Surrogate-model predictions

crystal  symmetry  case  theory  remark  result
4H-SiC  -  In on Si's site next to interstitial Be  ML-estimated HSE06  -  pair binding energy (In_Si(-1) + Be_i(+2) → In_Si–Be_i(+1)) 1.53 eV
wurtzite ZnO  -  Ag on Zn's site next to a vacancy of Zn  surrogate HSE06  -  binding energy (positive if they attract) (Ag_Zn(0) + v_Zn(-1) → Ag_Zn–v_Zn(-1)) 0.68 eV
α-quartz SiO2  P3221  Ca_Si-Sc_Si pair  ML-predicted HSE06  -  binding energy (positive if they attract) (between neutral defects) 2.17 eV
alpha-Al2O3  R-3c  nearest-neighbour configuration of the P_Al substitutional defect and the Cl_O substitutional defect  ML-HSE06  -  binding energy (positive if they attract) (Cl_O(+1) + P_Al(-4) → Cl_O–P_Al(-3)) 3.1 eV
monoclinic HfO2  -  complex of a Cu atom occupying a Hf site and a Cr interstitial  ML-HSE06  shallow levels aren't counted  transition level above valence band (-2/-3) 4.68 eV
diamond-cubic Ge  -  substitutional O on the Ge site adjacent to the Zn_Ge substitutional defect  surrogate HSE06  -  binding energy (positive if they attract) (O_Ge(+1) + Zn_Ge(-2) → O_Ge–Zn_Ge(-1)) 1.46 eV
monoclinic ZrO2  -  Te at an O site beside Mg replacing a Zr atom  ML-HSE06  -  binding energy associated with Mg_Zr(0) + Te_O(+6) → Mg_Zr–Te_O(+6) 3.43 eV
Hf0.5Zr0.5O2 in hafnia's polar orthorhombic form, with Hf and Zr in alternate (001) planes  -  complex of potassium replacing a zirconium atom and substitutional titanium on the hafnium sublattice  surrogate HSE06  -  binding energy of the pair in charge state -4 -0.15 eV
wurtzite AlN  P63mc  As_Al-Be_Al complex  ML-estimated HSE06  -  binding energy (attraction positive) for As_Al(+2) + Be_Al(-1) → As_Al–Be_Al(+1) 1.23 eV
zircon, ZrSiO4  -  +2 state of S_O–V_O pair  ML-estimated HSE06  -  diffusion barrier 2.34 eV
crystalline InGaZnO4, with Ga and Zn ordered in rows  -  Ag_Ga-Ga_Zn complex  ML-estimated HSE06  -  fixed-charge binding energy (q = 0) 0.52 eV
hexagonal La2O3  -  nearest-neighbor pair of a sodium atom at an interstitial site and interstitial nitrogen  ML-predicted HSE06  shallow levels aren't counted  location of ε(+2/0) above the valence band edge 2.4 eV
bulk hexagonal BN  -  Fe on B's site next to Nb on B's site  ML-estimated HSE06  shallow levels aren't counted  thermodynamic 0/-1 level above the valence band 3.62 eV
silicon  -  interstitial Co in the first coordination shell of Sb on the Si sublattice  ML-HSE06  -  binding energy of the pair in charge state +2 -0.46 eV
tetragonal SrTiO3  -  Ta replacing a Sr atom beside Ca replacing a Sr atom  ML-HSE06  shallow levels aren't counted  ε(+2/+1) above the valence band maximum 3.1 eV
wurtzite GaN  P63mc  Hf_Ga-F_i pair  surrogate HSE06  shallow levels aren't counted  E_C − ε(+2/+1) 2.99 eV
LaAlO3  -  H atom at an interstitial site, q = +1, rhombohedral  ML-r2SCAN  -  migration barrier 0.5 eV
rutile TiO2  P42/mnm  Li_Ti-N_O complex  ML-HSE06  -  binding energy for E_F pinned at the host's own trapped hole's level 1.04 eV
diamond  -  Co_C-V_C pair in charge state +1  surrogate r2SCAN  -  rate-limiting migration barrier 7.55 eV
InP  F-43m  interstitial W diffusion, zinc-blende, charge +2  ML-predicted r2SCAN  -  rate-limiting migration barrier 1.26 eV
2H-MoS2  -  Y at a Mo site beside Hf on the Mo site  estimated HSE06  -  charge-conserving binding energy for Hf_Mo(-1) + Y_Mo(-1) → Hf_Mo–Y_Mo(-2) -0.06 eV
zinc-blende GaAs  -  complex of an extra Li atom between lattice sites and substitutional Sn on the Ga site at nearest-neighbour separation  ML-predicted HSE06  -  neutral binding energy -0.05 eV
CdTe  -  -2 state of Sn_Cd bound to a nearest-neighbour Cd vacancy, zinc-blende  estimated HSE06  -  hopping barrier for long-range diffusion 1.44 eV